A fitted model's guesses for real and hypothetical materials.

According to ML-DFT (r2SCAN), an IrC gate on amorphous ZrO2 (remark: a learned potential made the glass) has a unrelaxed work of separation of 2.05 J/m².